ML-r²SCAN predicts that Ga2Ni10GeAsP (P222) has an imaginary part of the interband dielectric function at 1 eV of 44. ML-r²SCAN gives MoGaAl4 (P6322) an imaginary part of the interband dielectric function at 1 eV of 20. ML-r²SCAN gives ScZn2Ge (P4/mmm) an imaginary part of the interband dielectric function at 1 eV of 21. ML-r²SCAN gives the Ba-Ir-Ag-Ru compound Ba2IrAgRu (P4/mmm, #123) an imaginary part of the interband dielectric function at 1 eV of 13. ML-r2SCAN+rVV10 gives the thallium chromium tin telluride Tl2CrSnTe4 (I-42m, #121) an imaginary part of the interband dielectric function at 1 eV of 5.1. ML-r²SCAN predicts that Ti21Zn7Ni8Pt3 (P-1) has an imaginary part of the interband dielectric function at 1 eV of 43. ML-r²SCAN predicts that the La-Pd-Au compound La2PdAu3 (Pmm2, #25) has an imaginary part of the interband dielectric function at 1 eV of 28. ML-r²SCAN predicts that the Sr-Ca-Ga compound SrCa3Ga4 (P4/mmm, #123) has an imaginary part of the interband dielectric function at 1 eV of 18. ML-r²SCAN predicts that Ti3CZn (Cmcm, #63) has an imaginary part of the interband dielectric function at 1 eV of 29. ML-r²SCAN predicts that the Ir-Pt compound Ir5Pt (P-3m1, #164) has an imaginary part of the interband dielectric function at 1 eV of 56. ML-r²SCAN gives TiFe9Sn2 (P4/mnc) an imaginary part of the interband dielectric function at 1 eV of 38. ML-r2SCAN+rVV10 gives KTl2Ag3Ru2Br16 (P4mm) an imaginary part of the interband dielectric function at 1 eV of 3.6. ML-r²SCAN predicts that Y7In10 (R-3m) has an imaginary part of the interband dielectric function at 1 eV of 37. ML-r²SCAN predicts that the Ca-Ag-Au compound Ca4Ag3Au (P4/mmm, #123) has an imaginary part of the interband dielectric function at 1 eV of 3.3. ML-r²SCAN gives ZrTiSi (Pna21) an imaginary part of the interband dielectric function at 1 eV of 32. ML-r²SCAN predicts that the Hf-Au compound Hf5Au3 (P4/mmm, #123) has an imaginary part of the interband dielectric function at 1 eV of 33. ML-r²SCAN predicts that the Be-Cu-Ag-Pt compound Be2Cu3AgPt6 (P4/mmm, #123) has an imaginary part of the interband dielectric function at 1 eV of 29. ML-r²SCAN gives the Mg-Zn compound Mg2Zn17 (R-3m, #166) an imaginary part of the interband dielectric function at 1 eV of 73. ML-r²SCAN gives CuAu2Si (I4/mmm) an imaginary part of the interband dielectric function at 1 eV of 35. ML-r²SCAN gives the Nb-Pd-Al compound NbPd6Al5 (Immm, #71) an imaginary part of the interband dielectric function at 1 eV of 41. ML-r²SCAN gives the cobalt palladium silicide Co2PdSi4 (R-3m, #166) an imaginary part of the interband dielectric function at 1 eV of 18. ML-r²SCAN gives the Hf-Mo-Ga compound HfMoGa (Imma, #74) an imaginary part of the interband dielectric function at 1 eV of 37. ML-r²SCAN predicts that the copper yttrium platinum phosphide CuYPt2P2 (P-3m1, #164) has an imaginary part of the interband dielectric function at 1 eV of 27. ML-r²SCAN predicts that Y2PdCu2 (C2/m) has an imaginary part of the interband dielectric function at 1 eV of 41.